ML estimates for known or invented materials.

ML-r²SCAN+U run on WYO3 (Pnma), pair of W_Y and Y_W antisite defects, charge: 0 finished: total energy change on exchanging the positions of two nearby atoms = 2.75 eV
ML-r²SCAN+U run on ZnAs2O4 (R3), pair of As_Zn and Zn_As antisite defects, charge: 0 finished: total energy change on exchanging the positions of two nearby atoms = 2.32 eV
ML-r2SCAN run on Sn2InPd9 (P4/mmm), pair of In_Pd and Pd_In antisite defects, charge: 0 finished: total energy change on exchanging the positions of two nearby atoms = 0.61 eV
ML-r2SCAN run on C17H17BrO5 (P2_1), pair of H_C and C_H antisite defects, charge: 0 finished: total energy change on exchanging the positions of two nearby atoms = 0.64 eV
ML-r2SCAN run on TaGe2 (Fddd), pair of Ta_Ge and Ge_Ta antisite defects, charge: 0 finished: total energy change on exchanging the positions of two nearby atoms = 3.61 eV
ML-r2SCAN run on YZr6NbN8 (Fm-3m), Y and Nb on each other's sites, charge: 0 finished: total energy change on exchanging the positions of two nearby atoms = -0.26 eV
ML-r2SCAN run on In2PdCa (Cmcm), pair of In_Pd and Pd_In antisite defects, charge: 0 finished: total energy change on exchanging the positions of two nearby atoms = 1.16 eV
ML-r2SCAN run on Ga2Ge2O7 (Fd-3m), Ge and Ga on each other's sites, charge: 0 finished: total energy change on exchanging the positions of two nearby atoms = 1.67 eV
ML-r2SCAN run on monoclinic ZnAs2, pair of As_Zn and Zn_As antisite defects, charge: 0 finished: total energy change on exchanging the positions of two nearby atoms = 2.31 eV
ML-r2SCAN run on ZnAgSrGe2 (I-4m2), pair of Ag_Zn and Zn_Ag antisite defects, charge: 0 finished: total energy change on exchanging the positions of two nearby atoms = 0.02 eV
ML-r²SCAN+rVV10 run on ZnTe2 (R3), Zn and Te on each other's sites, charge: 0 finished: total energy change on exchanging the positions of two nearby atoms = 2.18 eV
ML-r2SCAN run on InNi2Zr2 (P4_2/mnm), pair of Ni_In and In_Ni antisite defects, charge: 0 finished: total energy change on exchanging the positions of two nearby atoms = 2.12 eV
ML-r2SCAN run on SnNbTiHf (P4mm), pair of Nb_Sn and Sn_Nb antisite defects, charge: 0 finished: total energy change on exchanging the positions of two nearby atoms = 1.06 eV
ML-r2SCAN run on Au2Ba3Si2 (Immm), pair of Au_Si and Si_Au antisite defects, charge: 0 finished: total energy change on exchanging the positions of two nearby atoms = 0.23 eV
ML-r²SCAN+rVV10 run on PdBaAs (P2_13), pair of As_Pd and Pd_As antisite defects, charge: 0 finished: total energy change on exchanging the positions of two nearby atoms = 1.93 eV
ML-r²SCAN+rVV10 run on MoBe15S16 (I-42m), pair of Be_Mo and Mo_Be antisite defects, charge: 0 finished: total energy change on exchanging the positions of two nearby atoms = 0.39 eV